ML estimates for real and hypothetical materials

[ML-r2SCAN with hybrid band edges] GaN–amorphous Hf0.7Nb0.3O2.15 interface (remark: a learned potential made the glass; this method failed a lab check): ΔEc (Hf0.7Nb0.3O2.15 relative to GaN) = 1.22 eV